Estimated by a model fitted to DFT

Within surrogate HSE, the N-F pair (N_i–F_N) in hexagonal BN is found to have an association energy for (F_N–N_i)′′ from F_N^× + N_i′′ (positive if bound) of 5.3 eV.
Within ML-predicted HSE, the Ge-Be pair (GeAl–BeAl) in alpha-Al2O3 [No. 167] is found to have an association energy for neutral pair from neutral constituents (positive if bound) of 5.48 eV.
Within surrogate HSE, the N-Mg pair (N_i–Mg_Si) in 4H-SiC is found to have an association energy for neutral pair from neutral constituents (positive if bound) of 2.4 eV.
The Cr-In pair (Cr_i–In_Ge) in diamond-cubic Ge was studied in ML-predicted HSE, where its association energy for Fermi level at the conduction band minimum (positive if bound) equals 0.49 eV.
The Ta-Sn pair (TaZn–SnZn) in wurtzite ZnO was studied in ML-predicted HSE, where its association energy for (Sn_Zn–Ta_Zn)^••• from Sn_Zn^•• + Ta_Zn^• (positive if bound) equals -0.6 eV.
The Si-Be pair (SiZr–BeZr) in monoclinic ZrO2 [No. 14] was studied in surrogate HSE, where its association energy for (Be_Zr–Si_Zr)′′′′ from Be_Zr′′ + Si_Zr′′ (positive if bound) equals 0 eV.
Within surrogate HSE, the P-Fe pair (PGa–FeGa) in β-Ga2O3 (remark: shallow levels aren't counted) is found to have an E(1+/1−) - E_VBM of 4.1 eV.
The Be-Nb pair (Be_i–Nb_Si) in alpha-quartz SiO2 [No. 154] was studied in ML-HSE, where its association energy for neutral pair from neutral constituents (positive if bound) equals 1.12 eV.
Within ML-r²SCAN, Pt migration by the vacancy mechanism in TaC [Fm-3m] (rock-salt, on Ta's site, paired with a vacancy of Ta) is found to have a migration barrier of 4.53 eV.
The Y-Si pair (YGe–SiO) in quartz-type GeO2 was studied in estimated HSE (remark: shallow levels aren't counted), where its acceptor ionization energy (0/1−) equals 3.93 eV.
Within estimated HSE, the vacancy-P pair (VCa–PCa) in fluorite CaF2 is found to have an association energy for (P_Ca–V_Ca)′′′′′ from P_Ca′′′ + V_Ca′′ (positive if bound) of -1.33 eV.
Within estimated HSE, Ge on Ga's site next to Ni on Ga's site in wurtzite GaN [P63mc] is found to have an association energy for (Ge_Ga–Ni_Ga)^• from Ge_Ga^• + Ni_Ga^× (positive if bound) of 0 eV.
S hopping between interstitial positions in zinc-blende InP [No. 216] (q = +1) was studied in estimated r²SCAN, where its migration barrier equals 1.09 eV.
Within surrogate r²SCAN, V_Be-mediated Zr_Be diffusion in wurtzite BeO [No. 186] (q = 0) is found to have a migration barrier of 2.49 eV.
P on La's site next to Te on O's site in hexagonal La2O3 [P-3m1] was studied in ML-predicted HSE, where its association energy for Fermi level in the middle of the gap (positive if bound) equals 1.63 eV.
Within surrogate HSE, the S-Ag pair (SN–AgAl) in wurtzite AlN [No. 186] is found to have an association energy for neutral pair from neutral constituents (positive if bound) of 5.29 eV.